# Output of a DFT surrogate for materials that may not exist (not simulated directly)

Compound; Symmetry; Functional; Bulk modulus B [GPa]
CrRh9Pt2; P4/mmm; ML-r²SCAN; 266
NiRhRuSc; F-43m; ML-r²SCAN; 187
Pt5Cd2MnGe7; C2/c; ML-r²SCAN; 119
Ta3Zr3S5I10; Imm2; ML-r2SCAN+rVV10; 25